Task: estimate the ML-G0W0 with spin-orbit coupling result for BMg3Sb3 [P63/m].
Answer: estimated band gap 1.16 eV